Calculated results with some random noise added

{"compound": "HfZrO4", "space_group": "Pc", "system": "nearest-neighbor pair of substitutional Sr on the Hf sublattice and a Sc atom occupying a Hf site, an ordered alloy", "method": "approximate HSE06", "transition level above valence band (0/-1) [eV]": 1.21}
{"compound": "4H-SiC", "system": "Cl on C's site next to Si on C's site", "method": "approximate HSE06", "position of the +1/0 level above the VBM [eV]": 2.39}